Estimated by a model fitted to DFT

estimated r2SCAN+rVV10 gives the Pt (110)/ZnWO4 (010) interface (remark: this method failed a lab check: work of separation) an interface separation energy of 1.14 J m⁻².
estimated r2SCAN+rVV10 gives P4/mmm CuAu(110) on Fddd RuGa2(111) (remark: this method failed a lab check: work of separation) an interface separation energy of 2.56 J m⁻².
estimated r2SCAN+rVV10 predicts that Im-3m Li(110) on P42/mnm MoO2(101) has an interface separation energy of 2.91 J m⁻².
estimated r2SCAN+rVV10 predicts that P63/mmc NiSb(0001) on P4/nmm PaAs2(001) has an interface separation energy of 2.26 J m⁻².
estimated r2SCAN+rVV10 predicts that the NbP (001)/NbC (100) interface has an interface separation energy of 3.14 J m⁻².
estimated r2SCAN+rVV10 predicts that the ScAlN2 (010) [wurtzite (10-10)]/CdF2 (111) interface has an interface separation energy of 1.78 J m⁻².
estimated r2SCAN+rVV10 predicts that the Sc3InN (110)/LiZn (100) interface has an interface separation energy of 2.16 J m⁻².
estimated r2SCAN+rVV10 predicts that the TaS3 (10-1)/V2B3 (010) interface has an interface separation energy of 2.21 J m⁻².